Properties predicted by machine learning for materials that may not exist (not first-principles results).

Within ML-r2SCAN meta-GGA, a V$_\text{Ca}^{0}$ center in CaYNi$_7$ (space group Fddd) (Ca-rich) is found to have a formation energy of 3.3 eV. Within ML-r2SCAN meta-GGA, a v$_\text{V}^{0}$ center in V$_3$S$_4$ (trivanadium tetrasulfide) (space group R$\bar{3}$) (V-rich) is found to have a formation energy of 2.9 eV.